Estimates for ideal, clean interfaces

Within ML-estimated r²SCAN+rVV10, hexagonal cobalt(0001)/cubic germanium telluride (110) (remark: this method failed a lab check: work of separation) is found to have a work of separation of 1.86 J/m².
Within ML-estimated r²SCAN+rVV10, NbIr(100)/YCo₅(0001) is found to have a work of separation of 4.59 J/m².